Estimated by a model fitted to DFT

zircon-type ZrSiO4, one Mn atom in place of a host Zr atom with one Na atom in an interstitial position as its nearest neighbour / surrogate HSE06 / reaction energy gain for Mn_Zr(-2) + Na_i(+1) → Mn_Zr–Na_i(-1): 1.34 eV